Machine-learning estimates, not calculations

{"formula": "BN", "sg": "F-43m", "case": "C on N's site next to Ti on B's site", "xc": "ML-predicted HSE06", "remark": "shallow levels aren't counted", "charge-state transition level (0/-) referenced to the VBM [eV]": 5.06}
{"formula": "4H-CSi", "sg": "No. 186", "case": "Au on the C site complexed with a Fe interstitial", "xc": "ML-HSE06", "binding energy (> 0 is attractive) for (Au_C–Fe_i)[2+] formed from Au_C[+] + Fe_i[+] [eV]": 0.78}
{"formula": "tetragonal O3SrTi", "case": "missing Ti atom complexed with a Cl interstitial", "xc": "ML-estimated HSE06", "binding energy (> 0 is attractive) for neutral defects [eV]": -0.7}
{"formula": "monoclinic HfO2", "sg": "No. 14", "case": "Mo on the Hf site complexed with a Cu interstitial", "xc": "ML-HSE06", "remark": "shallow levels aren't counted", "charge-state transition level (2-/3-) referenced to the VBM [eV]": 5.58}
{"formula": "α-quartz SiO2", "sg": "P3221", "case": "F on O's site next to Y on Si's site", "xc": "ML-estimated HSE06", "binding energy (> 0 is attractive) for neutral defects [eV]": 6.33}
{"formula": "sapphire (Al2O3)", "case": "Be on the Al site complexed with Fe on the Al site", "xc": "ML-HSE06", "binding energy (> 0 is attractive) for (Be_Al–Fe_Al)[0] formed from Be_Al[0] + Fe_Al[0] [eV]": 0.75}
{"formula": "GaN", "case": "Be on the Ga site complexed with Sr on the Ga site", "xc": "estimated HSE06", "remark": "shallow levels aren't counted", "charge-state transition level (-/2-) referenced to the VBM [eV]": 1.58}
{"formula": "zircon-type HfO4Si", "sg": "No. 141", "case": "Ni hopping between interstitial positions, charge state +1", "xc": "estimated r²SCAN", "migration barrier [eV]": 0.43}
{"formula": "W", "sg": "Im-3m", "case": "B migration by the vacancy mechanism, bcc, on W's site, paired with a vacancy of W", "xc": "ML-estimated r²SCAN", "migration barrier [eV]": 1.83}
{"formula": "sinoite (N2OSi2)", "case": "O on the N site complexed with a missing O atom", "xc": "surrogate HSE06", "binding energy (> 0 is attractive) for (O_N–v_O)[+] formed from O_N[+] + v_O[0] [eV]": 0.31}
{"formula": "AsGa", "case": "Se on the As site complexed with Zr on the Ga site", "xc": "surrogate HSE06", "binding energy (> 0 is attractive) for Fermi energy at the valence band edge [eV]": -0.33}
{"formula": "OZn", "case": "In hopping between interstitial positions, charge state +1", "xc": "ML-r²SCAN", "migration barrier [eV]": 0.9}